compound	space group	case	functional	remark	result
trigonal AuGaIn2O5	P-3m1	Au vacancy defect (VAu), at the chemical potential limit most favorable to the defect	ML-r2SCAN with HSE06 band edges	further charges may be stable	E_form (E_F at midgap) 0.90 eV
monoclinic Bi3SbSe6	P21/m	samarium at the antimony position	ML-r2SCAN+rVV10 with HSE06 band edges	further charges may be stable; 4f levels left out	acceptor ionization energy (0/-) 1.33 eV
tetragonal NbO4Sc	I4_1md	Nb antisite on the Sc site (NbSc)	ML-HSE06	further charges may be stable	acceptor ionization energy (0/-) 3.79 eV
LaAl0.75Ga0.25O3/Ca0.5Pb0.5SnO3 heterojunction, coherently strained to (001)-oriented NaTa0.5Nb0.5O3	-	-	an ML model of a dielectric-dependent hybrid + spin-orbit coupling	this method failed a lab check	CBM of the second layer relative to the first layer -1.52 eV
ReB2(11−20) covered by Ru(0001)	-	-	ML-r2SCAN+rVV10	this method failed a lab check	work of separation W_sep 5.52 J m⁻²
Ba2Ge5N8	Pmn21	C on N's site	ML-r2SCAN with HSE06 band edges	further charges may be stable	(+/0) thermodynamic transition level above the valence band edge 0.42 eV
hexagonal CsNdO6Te2	P6_3/mmc	(10-11) surface	ML-RPBE	-	DFT-RPBE CH3 adsorption energy 1.49 eV
CrTe2S (2L)	-	-	ML-r2SCAN+rVV10	this method failed a lab check	ideal work of separation 0.379 J m⁻²